Estimates, from a fitted model

For each compound: ML-estimated bulk modulus [GPa]; ML-estimated thermal conductivity κ [W m⁻¹ K⁻¹]
intermetallic TbDyHg2, 73 15.7
cubic Ca3Cr2Zr3O12 [Ia-3d], 161 4.04
Na3Ga3S8W, 28.0 1.50
CaMgRu2O6 (calcium magnesium ruthenium oxide), 179 3.67
BaGd2Al2O7 (barium gadolinium aluminum oxide), 155 2.70
Li0.4Cs0.6I, 13.2 0.51
Hf2O7Sc2, 188 2.21
V3(IO4)2, 36.4 2.22
FeH7C6N2ClO3, 17.5 2.37
Tb2Zr2Se9 (terbium zirconium selenide), 51 1.39
Pb0.98Ba0.02F2, 60 1.17
GaLi4H10N3, 22.4 2.17
TiInO3 (titanium indium oxide), 102 5.7
Fe2O2Se, 85 4.20
Li4Zr2GeC4O16, 79 2.39
Au0.32Pd0.68Te2 (gold palladium telluride), 61 12.4
OsCl3, 20.8 2.77
SrNi2, 83 19.1
Hf0.9Si0.1, 119 9.4
intermetallic Al0.8Co6.32W0.792Mo0.088, 209 19.3
SrBi2Rh2O7 (strontium bismuth rhodium oxide), 125 1.82
trigonal Cr2C (chromium carbide) [P-31m], 247 9.8
Sb4H4NO6F, 31.2 1.04
RbCl0.8F0.2, 18.5 1.44